Predictions of a model fitted to DFT for real and hypothetical materials.

Ba2BeCu5Ge2Te10(013) (space group Immm) by ML-RPBE → adsorption energy of H by RPBE 0.0 eV
VGa5Co4Ni14 (space group P4/nmm), (001) surface by ML-RPBE → adsorption energy of O by RPBE 0.3 eV
Cu3HgSe4(110) (space group P-43m) by ML-BEEF-vdW, on RPBE's structures → adsorption energy of H by BEEF-vdW -0.2 eV
AuMo3Rh5(100) (space group Pmm2) by ML-RPBE → adsorption energy of C by RPBE 1.8 eV
IrMnRh6(100) (space group P4/mmm) by ML-RPBE → adsorption energy of Cl by RPBE -1.2 eV
Ba4O6Sn(11-23) (space group R-3c) by an ML model of the study of adsorption in HSE06+D4 (starting from r²SCAN's structures) → adsorption energy of H by HSE06+D4 -0.5 eV
YFe7 (space group C2/m), (20-1) surface by ML-RPBE → adsorption energy of C by RPBE 1.2 eV
Ce8HfLiPa2S22(101) (space group I4/m) by an ML model of the study of adsorption in HSE06+D4 (starting from r²SCAN's structures) → adsorption energy of H by HSE06+D4 -0.8 eV
O8Si3Zr(110) (space group C2/c) by an ML model of the study of adsorption in HSE06 (starting from r²SCAN's structures) → adsorption energy of CO by HSE06 -0.3 eV
Ge2AlO4 (space group Fd-3m), (311) surface by an ML model of the study of adsorption in HSE06 (starting from r²SCAN's structures) → adsorption energy of CO by HSE06 -0.5 eV
Co4Ge3Si (space group P21/m), (012) surface by ML-RPBE → adsorption energy of C by RPBE 2.6 eV
scandium arsenate(105) (space group I41/amd) by ML-RPBE → adsorption energy of COOH by RPBE 0.4 eV
AlHf6N10Ti(101) (space group Cm) by ML-RPBE → adsorption energy of O by RPBE -0.9 eV
Ca5Cd2NiO8(101) (space group Cmmm) by ML-r2SCAN → adsorption energy of H by r2SCAN 0.0 eV
C4In6S21Si2(001) (space group Pm) by an ML model of the study of adsorption in HSE06+D4 (starting from r²SCAN+rVV10's structures) → adsorption energy of CO by HSE06+D4 -0.3 eV
MgTiCoRh (space group F-43m), (210) surface by ML-RPBE → adsorption energy of OH by RPBE -1.5 eV
La2VO4(SbO4) (space group I-4m2), (100) surface by ML-r2SCAN → adsorption energy of OOH by r2SCAN 4.6 eV
Cu2GaGe5NaSc33Zn22(100) (space group Amm2) by ML-RPBE → adsorption energy of H by RPBE -0.9 eV
CaY6Mg2O12 (space group Cc), (010) surface by ML-r2SCAN → adsorption energy of H by r2SCAN 0.1 eV
AlCu2GaS4(10-10) (space group P-3m1) by ML-r2SCAN → adsorption energy of CH3 by r2SCAN 0.8 eV
PSbZr2(10-10) (space group P63/mmc) by ML-BEEF-vdW, on RPBE's structures → adsorption energy of N by BEEF-vdW -0.6 eV
Co15MoN16(411) (space group Im-3m) by ML-RPBE → adsorption energy of H by RPBE -0.6 eV
PtSb16Zn15(102) (space group I-42m) by an ML model of the study of adsorption in HSE06 (starting from r²SCAN+rVV10's structures) → adsorption energy of H by HSE06 -0.4 eV
scandium aluminate(10-10) (space group P63/mmc) by ML-RPBE → adsorption energy of H by RPBE 0.8 eV